* Mg3(BO3)2 (Pnnm), Ge on B's site, in the growth that favours it most: ML-r²SCAN with HSE06 band edges (remark: further charges may be stable) midgap formation energy 2.31 eV
* Ga2Si2O7 (C2/c), Cl_{O} defect, in the growth that favours it most: ML-r²SCAN with HSE06 band edges (remark: further charges may be stable) midgap formation energy 1.13 eV
* Al7BN8 (Cm), interstitial Fe: an ML model of the study of a defect (r²SCAN, against HSE06's band edges) (remark: further charges may be stable) defect formation energy E_f (EF at midgap, most favorable chemical potentials) 3.33 eV
* GaSr2SbO6 (I4/m), Ni_{Ga} defect, in the growth that favours it most: ML-r²SCAN with HSE06 band edges (remark: further charges may be stable) midgap formation energy 0.31 eV
* BeHg4Se5 (I-4), Lu_{Hg} defect, in the growth that favours it most: ML-r²SCAN+rVV10 with HSE06 band edges (remark: further charges may be stable) midgap formation energy 0.53 eV
* ordered Mg0.5Zn0.5Te0.5Se0.5 (R3m), F_{Se} defect, in the growth that favours it most: ML-r²SCAN+rVV10 with HSE06 band edges (remark: further charges may be stable) midgap formation energy 1.74 eV
* Sc2Se3 (Fddd), interstitial H: an ML model of the study of a defect (r²SCAN, against HSE06's band edges) (remark: further charges may be stable) defect formation energy E_f (EF at midgap, most favorable chemical potentials) 1.41 eV
* LiCaAsO4 (P31c), interstitial Cu: an ML model of the study of a defect (r²SCAN, against HSE06's band edges) (remark: further charges may be stable) defect formation energy E_f (EF at midgap, most favorable chemical potentials) 1.76 eV
* Hf2Rb5S4Cl9 (P2_1/c), Vac_{Hf} defect, in the growth that favours it most: ML-r²SCAN+rVV10 with HSE06 band edges (remark: further charges may be stable) midgap formation energy 1.46 eV
* Ga2CaO4 (Pna2_1), Mg_{Ga} defect, in the growth that favours it most: ML-r²SCAN with HSE06 band edges (remark: further charges may be stable) midgap formation energy 1.30 eV
* ordered In0.5Ga0.5P (P-4m2), La_{P} defect, in the growth that favours it most: ML-r²SCAN with HSE06 band edges (remark: further charges may be stable) midgap formation energy 3.63 eV
* SrB2C2 (I4/mcm), interstitial C, in the growth that favours it most: ML-r²SCAN with HSE06 band edges (remark: further charges may be stable) midgap formation energy 3.38 eV
* Ag2ZnSnS4 (I-42m), Sb on Sn's site, in the growth that favours it most: ML-r²SCAN with HSE06 band edges (remark: further charges may be stable) midgap formation energy 0.74 eV
* CaIn2S4 (Cccm), Li on Ca's site, in the growth that favours it most: ML-r²SCAN with HSE06 band edges (remark: further charges may be stable) midgap formation energy 0.73 eV
* WSn3O6 (C2/c), Zn_{i} defect: an ML model of the study of a defect (r²SCAN+rVV10, against HSE06's band edges) (remark: further charges may be stable) defect formation energy E_f (EF at midgap, most favorable chemical potentials) 1.40 eV
* Na2MgSbBr (P4/nmm), interstitial H: an ML model of the study of a defect (r²SCAN, against HSE06's band edges) (remark: further charges may be stable) defect formation energy E_f (EF at midgap, most favorable chemical potentials) 1.57 eV
* ordered Sr2Mg0.125Zn0.875SbAs (P-1), Vac_{Sb} defect, in the growth that favours it most: ML-r²SCAN+rVV10 with HSE06 band edges (remark: further charges may be stable) midgap formation energy 1.85 eV
* U3O10H2 (P-1), Vac_{U} defect, in the growth that favours it most: ML-r²SCAN with HSE06 band edges (remark: further charges may be stable) midgap formation energy 6.45 eV
* Al4SiO8 (C2/m), B_{Si} defect, in the growth that favours it most: ML-r²SCAN with HSE06 band edges (remark: further charges may be stable) midgap formation energy 1.76 eV
* CuBiO2 (P2_1/m), Ga_{Bi} defect, in the growth that favours it most: ML-r²SCAN+rVV10 with HSE06 band edges (remark: further charges may be stable) midgap formation energy 1.65 eV
* Ba2Cu2S3 (C2/m), interstitial C: an ML model of the study of a defect (r²SCAN+rVV10, against HSE06's band edges) (remark: further charges may be stable) defect formation energy E_f (EF at midgap, most favorable chemical potentials) 4.11 eV
* ZnBaO2 (Pna2_1), Ba_{i} defect, in the growth that favours it most: ML-r²SCAN with HSE06 band edges (remark: further charges may be stable) midgap formation energy 2.85 eV
* TiAs2O7 (C2/c), Al_{Ti} defect, in the growth that favours it most: ML-r²SCAN with HSE06 band edges (remark: further charges may be stable) midgap formation energy 0.64 eV
* Cs2Te3 (Cmc2_1), O_{Te} defect, in the growth that favours it most: ML-r²SCAN+rVV10 with HSE06 band edges (remark: further charges may be stable) midgap formation energy 1.12 eV
* Pb2(ScO3)Br (P321), Sc vacancy, in the growth that favours it most: ML-r²SCAN with HSE06 band edges (remark: further charges may be stable) midgap formation energy 2.09 eV
* In4Sn3O12 (P1), Pd on In's site, in the growth that favours it most: ML-r²SCAN with HSE06 band edges (remark: further charges may be stable) midgap formation energy 0.42 eV
* Nb2O5 (C2/m), Ti_{Nb} defect, in the growth that favours it most: ML-r²SCAN with HSE06 band edges (remark: further charges may be stable) midgap formation energy 0.39 eV
* BeMgCa3Sr3Te8 (I-42m), I_{Te} defect, in the growth that favours it most: ML-r²SCAN+rVV10 with HSE06 band edges (remark: further charges may be stable) midgap formation energy 0.11 eV
* Mo2TmNaO8 (P4/nnc), Vac_{Tm} defect, in the growth that favours it most: ML-r²SCAN with HSE06 band edges (remark: further charges may be stable) midgap formation energy 4.58 eV
* ordered Sc3AlTe4.5Se1.5 (Amm2), Ga_{i} defect, in the growth that favours it most: ML-r²SCAN+rVV10 with HSE06 band edges (remark: further charges may be stable) midgap formation energy 0.82 eV
* MgSe (F-43m), Vac_{Mg} defect, in the growth that favours it most: ML-r²SCAN+rVV10 with HSE06 band edges (remark: further charges may be stable) midgap formation energy 1.85 eV
* CaSc2Te4 (C2/m), Vac_{Ca} defect, in the growth that favours it most: ML-r²SCAN+rVV10 with HSE06 band edges (remark: further charges may be stable) midgap formation energy 0.71 eV